Estimates, from a fitted model

Panel (b): Pb0.6Ge0.4Se2, room-temperature ML-estimated band gap 0.19 eV.
Panel (b): Tl3Sb0.94Sc0.06S3, room-temperature ML-estimated band gap 1.9 eV.
Panel (b): cadmium cesium selenide (Cd3Cs2Se4), room-temperature ML-estimated band gap 2.8 eV.
Panel (b): Ba1.55MoO6Sr0.45Zn, room-temperature ML-estimated band gap 2.7 eV.